Estimated by a model fitted to DFT

Pnnm PtGe2(010) on Pm-3m TbMg(100) was studied in surrogate r2SCAN+rVV10, where its work of separation equals 3 J/m².